Al₃Fe₈Au (P3m1); ML-DFT (r2SCAN); plasma frequency 4.4 eV
SnPt₂Ba (Pnma); ML-DFT (r2SCAN); plasma frequency 3.0 eV
Zn₅Rh₆Ge (Cmmm); ML-DFT (r2SCAN); plasma frequency 5.9 eV
Pt₂Ni₅Nb₂ (P1̄); ML-DFT (r2SCAN); plasma frequency 2.8 eV
Ca₆Ga₁₂Hg₂GePd₉ (Pnma); ML-DFT (r2SCAN); plasma frequency 3.7 eV
Au₃Zr₂Sc (P4/mmm); ML-DFT (r2SCAN); plasma frequency 4.8 eV
WPt3 (C2/m); ML-DFT (r2SCAN); plasma frequency 4.6 eV
RhBiS₂ (P3m1); ML-r²SCAN+rVV10; plasma frequency 4.4 eV
Pd₄RbAs₁₂ (Im3̄); ML-r²SCAN, from the Fermi surface; mean plasma frequency 3.1 eV
CoMgCa₃ (C2/m); ML-DFT (r2SCAN); plasma frequency 2.5 eV
Rh₃Pd₃Zn₂La₈ (R3̄); ML-DFT (r2SCAN); plasma frequency 2.1 eV
IrNi₂Fe₂ (Pmmn); ML-DFT (r2SCAN); plasma frequency 4.0 eV
GaZn₃Mn₂ (C2/m); ML-DFT (r2SCAN); plasma frequency 3.4 eV
Bi₂Ir (Pnnm); ML-DFT (r2SCAN); plasma frequency 3.9 eV
Pt₁₄Te₂₅ (Cm); ML-DFT (r2SCAN); plasma frequency 2.0 eV
Cu₂Ni₄Ga₂Si (I4/mmm); ML-DFT (r2SCAN); plasma frequency 5.9 eV